1. K<sub>2</sub>O<sub>3</sub> (C2/m): ML-DFT-r2SCAN formation enthalpy -1.02 eV/atom